Learned estimates of DFT results for materials that may not exist (not first-principles results).

[ML-r2SCAN] non-crystalline Al-Zn-Sn-In-O (cation ratio Al:Zn:Sn:In = 34:33:19:14) (remark: a learned potential made the glass): static relative permittivity = 12.3
[ML-r2SCAN] non-crystalline Zn-Ta-Sn-O (cation ratio Zn:Ta:Sn = 55:35:10) (remark: a learned potential made the glass): static relative permittivity = 16.4
[ML-r2SCAN] amorphous La86Bi14 oxide (remark: a learned potential made the glass): static relative permittivity = 25.9
[ML-r2SCAN] non-crystalline Al-W-O (cation ratio Al:W = 51:49) (remark: a learned potential made the glass): static relative permittivity = 8.0
[ML-r2SCAN] non-crystalline Hf-doped Sc2O3 (19 cation % Hf) (remark: a learned potential made the glass): static relative permittivity = 20.5
[ML-r2SCAN] amorphous Mg71Ta29 oxide (remark: a learned potential made the glass): static relative permittivity = 13.9
[ML-r2SCAN] amorphous Sb32Se54Te14 (remark: a learned potential made the glass): static relative permittivity = 31.1
[ML-r2SCAN] non-crystalline Te-Ba-O (cation ratio Te:Ba = 51:49) (remark: a learned potential made the glass): static relative permittivity = 13.3